These calculated values have been blurred a little, so none is exact.

For Li_i at the Si0.75Ge0.25/Si(110) heterointerface (1.19·10¹⁴ at./cm²) (remark: the alloy is an ordered stand-in), the segregation energy E_seg from the Si0.75Ge0.25 interior expected from approximate HSE06 is about 0.0 eV.
Within the approximate HSE06 + spin-orbit coupling approximation, the ΔE_seg (bulk reference) for substitutional B on Si site 1 of plane 1, with 4 Si nearest neighbors, in wide sample 4 of an amorphous Ti0.50Si0.50 contact to Si takes the value -0.95 eV.
For the (-/2-) defect level above the top of the valence band for a complex of hafnium-site scandium and hafnium-site titanium in monoclinic hafnia, the approximate r2SCAN value is about 3.72 eV.
The approximate r2SCAN number for the binding energy Eb (positive means attraction) for C_Ga^+ + N_i^- ⇌ (C_Ga-N_i)^0 of C on Ga's site next to interstitial N in wurtzite GaN (P63mc) is 3.6 eV.
The short answer is that the approximate r2SCAN+rVV10 with HSE06 band edges p-type barrier height for the Gd2BiO2(001) (I4/mmm)/KNdS2(10-14) (R-3m) interface (remark: this method failed a lab check: a barrier's change between two metals on one substrate; 4f levels left out) is 2.63 eV.
We consider a complex of oxygen-site carbon and hafnium-site tungsten in ordered Hf0.5Zr0.5O2 (Pc, compositionally ordered alloy) (remark: the host may rearrange around C_O–W_Hf(+8); C_O–W_Hf(+8) may not be converged; the host may rearrange around C_O–W_Hf(+6); C_O–W_Hf(+6) may not be converged), for which the approximate r2SCAN (8+/6+) defect level above the top of the valence band is about 1.72 eV.
The value we adopt for the approximate HSE06 Em in the (0 0 1) plane of Fe_i diffusion in wurtzite aluminum nitride (q = +2) (remark: At the highest saddle the closed shell isn't the lowest electronic state; If the spin changes on the way, to 4 unpaired electrons, the barrier in r2SCAN could be as low as 1.30 eV; In HSE06 the form with 4 unpaired electrons is 0.10 eV lower, and its own barrier is 1.11 eV; If the spin changes on the way, to 2 unpaired electrons, the barrier in r2SCAN in the smaller cell could be as low as 1.97 eV) is about 3.0 eV.
Approximate r2SCAN with HSE06 band edges | HfC deposited on ZnO(0001) (remark: this method failed its lab check) | p-type barrier height | about 2.98 eV
Based on approximate HSE06, the maximum saddle-point energy of jumps in which the solute moves for diffusion of oxygen-site chlorine via oxygen vacancies in bixbyite yttria (q = +3) is estimated at about 1.46 eV.
The approximate r2SCAN prediction for the segregation energy E_seg from the GaP interior of F as an interstitial at the interface of GaP on Si(001) (1.69×10¹⁴ per cm²) is -0.5 eV.
We consider diffusion of copper-site gold via copper vacancies in fcc copper, for which the approximate r2SCAN vacancy formation energy E_f is about 0.96 eV.
Within approximate r2SCAN, the grain boundary segregation free energy for Re in the Ru matrix (T = 800 K) comes to about 0.0 eV.
This section concerns a complex of hafnium-site titanium and an interstitial hydrogen atom in hafnon (hafnium orthosilicate), whose binding energy Eb (positive means attraction) for neutral pair from neutral constituents in approximate HSE06 is about 3.31 eV.
